Pm-3m NdHg(110) on P63mc BeO(10-10) by ML-r²SCAN+rVV10 with HSE06 band edges (remark: this method failed a lab check; 4f levels left out) -> electron barrier 4.39 eV
Fe7Ti3O15 (Cc) by ML-r²SCAN+U (remark: without LO-TO splitting) -> top optical phonon 733 cm⁻¹
Ta(110) coating on MoC(101̄1) by ML-r²SCAN+rVV10 (remark: this method failed a lab check) -> work of separation 4.72 J/m²
Mg2W3Si (R-3m), W migration by the vacancy mechanism, path: the easiest by ML-r²SCAN on a learned potential's paths -> migration barrier 2.25 eV